Learned estimates of DFT results for real and hypothetical materials (not first-principles results):

With ML-HSE06+SOC, we obtain for In0.25Al0.6875Ga0.0625P/Al0.75In0.25P, coherently strained to (001)-oriented GaAs (remark: this method failed a lab check) an electron barrier from the first layer into the second of -0.03 eV.